Estimated by a model fitted to DFT

According to estimated r2SCAN+rVV10, Fm-3m Au(110) on Pca21 ZrO2(110) (remark: this method failed a lab check: work of separation) has an interface separation energy of 1.11 J/m^2.
According to estimated r2SCAN+rVV10, a rutile RuO2 (100)/cubic MgAg (111) junction has an interface separation energy of 2.55 J/m^2.
At the estimated r2SCAN+rVV10 level, a vacancy-ordered double perovskite Cs2ZrCl6 (110)/rhombohedral Bi2Se3 (0001) junction shows an interface separation energy of 0.15 J/m^2.
At the estimated r2SCAN+rVV10 level, an orthorhombic TiGe2 (010)/cubic CsAu (100) junction (remark: this method failed a lab check: work of separation) shows an interface separation energy of 1.23 J/m^2.